Surrogate-model predictions for materials that may not exist.

At the ML-r²SCAN, quasi-harmonic to first order level, NiGa<sub>2</sub>O<sub>4</sub> [I-42d] shows a mean linear thermal expansion at 300 K by r2SCAN of 3.4 10⁻⁶/K.

At the ML-r²SCAN, quasi-harmonic to first order level, Be4P6N12O [I-43m] shows a mean linear thermal expansion at 300 K by r2SCAN of 2.5 10⁻⁶/K.

At the ML-r2SCAN meta-GGA level, TeNi<sub>3</sub> [Pm-3m] shows a mean linear thermal expansion at 300 K of 16.8 ppm/K.

At the ML-r²SCAN, quasi-harmonic to first order level, Ti<sub>3</sub>PtC<sub>2</sub> [Cmcm] shows a mean linear thermal expansion at 300 K by r2SCAN of 6.9 10⁻⁶/K.

At the ML-r²SCAN, quasi-harmonic to first order level, CaLa<sub>3</sub>Ni [C2/m] shows a mean linear thermal expansion at 300 K by r2SCAN of 12.2 10⁻⁶/K.

At the ML-r²SCAN+rVV10, quasi-harmonic to first order level, KAcIn<sub>2</sub>Si<sub>2</sub>S<sub>9</sub> [C2/c] shows a mean linear thermal expansion at 300 K by r2SCAN of 14.9 10⁻⁶/K.

According to ML-r²SCAN, quasi-harmonic to first order, LiTa6B24W3O2 [P63/mmc] has a mean linear thermal expansion at 300 K by r2SCAN of 5.4 10⁻⁶/K.

According to ML-r²SCAN, quasi-harmonic to first order, La<sub>2</sub>ZnO<sub>4</sub> [Pnma] has a mean linear thermal expansion at 300 K by r2SCAN of 6.3 10⁻⁶/K.